compound  symmetry  case  functional  remark  result
lutetium (Lu)  I4/mmm  single iridium impurity atom  ML-DFT-r2SCAN  -  heat of solution with respect to the pure elemental solute -1.32 eV
CuAu (101)/LaAlO3 (10−14) (rhombohedral perovskite type)  -  -  ML-r²SCAN+rVV10 with HSE06 band edges  -  φBn 1.84 eV
PaZrTh2ON5  Pc  -  ML-DFT-r2SCAN  -  shear modulus G 79 GPa
Ir3CaSi2  P6/mmm  -  ML-DFT-r2SCAN  -  bulk modulus B 201 GPa
non-crystalline hafnium yttrium lanthanum oxide (Hf0.84Y0.09La0.07O1.92)  -  -  ML-r²SCAN+rVV10  a learned potential made the glass  elastic modulus (E) 140 GPa
amorphous ZrO2 covered by HfPt, interfacial oxygen 2 nm⁻²  -  -  ML-DFT-r2SCAN  a learned potential made the glass; this method failed a lab check  effective work function (EWF) 3.69 eV
GeNb2O4  Pm  -  ML-r²SCAN+U  -  E_f -2.26 eV atom⁻¹
Pt (001)/HfN (110) (rock salt type)  -  -  ML-r²SCAN+rVV10  this method failed a lab check  work of separation 4.72 J m-2
cubic TmMg (111)/tetragonal NiSi3P4 (102)  -  -  ML-r²SCAN+rVV10 with HSE06 band edges  this method failed a lab check; 4f levels left out  φBn 0.39 eV
Sr8P5H  Amm2  -  ML-r²SCAN+rVV10  -  shear modulus G 27.2 GPa
Cu2ZnSnS4  Pmn21  at 300 K  ML-DFT-r2SCAN  -  lattice thermal conductivity κ_pure of isotopically pure material 9.2 W/(m·K)
Al8Pd2La  C2/m  -  ML-DFT-r2SCAN  -  plasma frequency 4.12 eV